La2CO5 in P-62m was studied in ML-r²SCAN, where its average linear thermal expansivity at room temperature equals 10.0 ppm/K.

Nb3N4 in Immm was studied in ML-r²SCAN, where its average linear thermal expansivity at room temperature equals 6.8 ppm/K.

SmNi3Si9 in R32 was studied in ML-r2SCAN, quasi-harmonic to first order, where its mean linear thermal expansion coefficient at room temperature from r2SCAN equals 9.0 ppm/K.

Dy6OsO12 in P222_1 was studied in ML-r2SCAN+U, where its average linear thermal expansivity at room temperature equals 7.8 ppm/K.

CaLa2Sb2 in I4/mmm was studied in ML-r2SCAN, quasi-harmonic to first order, where its mean linear thermal expansion coefficient at room temperature from r2SCAN equals 12.7 ppm/K.

Within ML-r2SCAN, quasi-harmonic to first order, LaMgGa in P-62m is found to have a mean linear thermal expansion coefficient at room temperature from r2SCAN of 13.8 ppm/K.

Within ML-r2SCAN+rVV10, RaGe7P12 in R-3 is found to have an average linear thermal expansivity at room temperature of 7.9 ppm/K.

Within ML-r2SCAN, quasi-harmonic to first order, ordered TiGe0.5Si1.5 in Pmma is found to have a mean linear thermal expansion coefficient at room temperature from r2SCAN of 9.9 ppm/K.

Within ML-r²SCAN, Mn2Zn3 in P4_132 is found to have an average linear thermal expansivity at room temperature of 19.6 ppm/K.

Tm5Al2Zn3Pd5 in Ima2 was studied in ML-r²SCAN, where its average linear thermal expansivity at room temperature equals 12.8 ppm/K.

Within ML-r2SCAN, quasi-harmonic to first order, NdYCd2Ga2 in Pmc2_1 is found to have a mean linear thermal expansion coefficient at room temperature from r2SCAN of 14.4 ppm/K.

Y2HfO5 in Cmcm was studied in ML-r2SCAN, quasi-harmonic to first order, where its mean linear thermal expansion coefficient at room temperature from r2SCAN equals 4.0 ppm/K.

Within ML-r2SCAN, quasi-harmonic to first order, Hf5Fe3CoSi4P8 in P6/mmm is found to have a mean linear thermal expansion coefficient at room temperature from r2SCAN of 8.1 ppm/K.

Within ML-r2SCAN, quasi-harmonic to first order, yttrium trialuminide in Pm-3m is found to have a mean linear thermal expansion coefficient at room temperature from r2SCAN of 13.5 ppm/K.

K2Na3Ge2Au3S8 in C2/c was studied in ML-r2SCAN+rVV10, where its average linear thermal expansivity at room temperature equals 22.4 ppm/K.

Within ML-r2SCAN, quasi-harmonic to first order, NdRh(BO3)2 in R32 is found to have a mean linear thermal expansion coefficient at room temperature from r2SCAN of 3.5 ppm/K.

Within ML-r2SCAN, quasi-harmonic to first order, CaRh2Si in Pmmn is found to have a mean linear thermal expansion coefficient at room temperature from r2SCAN of 10.2 ppm/K.

Within ML-r2SCAN, quasi-harmonic to first order, Y9InC3N2 in Cm is found to have a mean linear thermal expansion coefficient at room temperature from r2SCAN of 7.8 ppm/K.

Within ML-r²SCAN, CaCu7O12 in Im-3 is found to have an average linear thermal expansivity at room temperature of 9.0 ppm/K.

BaLaRh2N2 in P-4m2 was studied in ML-r2SCAN, quasi-harmonic to first order, where its mean linear thermal expansion coefficient at room temperature from r2SCAN equals 8.3 ppm/K.

Within ML-r2SCAN, quasi-harmonic to first order, MnFe9Co2Ge6 in C2/m is found to have a mean linear thermal expansion coefficient at room temperature from r2SCAN of 14.8 ppm/K.

Within ML-r²SCAN, MgCo3B2 in P-3m1 is found to have an average linear thermal expansivity at room temperature of 9.5 ppm/K.

Sr12Ta6Sn7O41 in Pc was studied in ML-r2SCAN, quasi-harmonic to first order, where its mean linear thermal expansion coefficient at room temperature from r2SCAN equals 7.2 ppm/K.

BaBiO(AsO4) in P-1 was studied in ML-r²SCAN, where its average linear thermal expansivity at room temperature equals 12.5 ppm/K.

Within ML-r²SCAN, Nb3ZnPt21 in Fm-3m is found to have an average linear thermal expansivity at room temperature of 8.8 ppm/K.

Ti2Al4Ge5 in C2/m was studied in ML-r2SCAN, quasi-harmonic to first order, where its mean linear thermal expansion coefficient at room temperature from r2SCAN equals 12.0 ppm/K.

Within ML-r2SCAN, quasi-harmonic to first order, Y8CAs6 in Fm-3m is found to have a mean linear thermal expansion coefficient at room temperature from r2SCAN of 9.5 ppm/K.

Within ML-r2SCAN, quasi-harmonic to first order, Fe3ZnSn2 in P6/mmm is found to have a mean linear thermal expansion coefficient at room temperature from r2SCAN of 13.0 ppm/K.

Within ML-r²SCAN, CaZn2Ge3Te6As4 in Cm is found to have an average linear thermal expansivity at room temperature of 12.8 ppm/K.

Within ML-r²SCAN, Sc8Te4Se3S in R-3m is found to have an average linear thermal expansivity at room temperature of 13.9 ppm/K.

V2NiEr in F-43m was studied in ML-r2SCAN, quasi-harmonic to first order, where its mean linear thermal expansion coefficient at room temperature from r2SCAN equals 11.9 ppm/K.

Within ML-r²SCAN, Rb2Al6AsP3Se4 in P63mc is found to have an average linear thermal expansivity at room temperature of 8.5 ppm/K.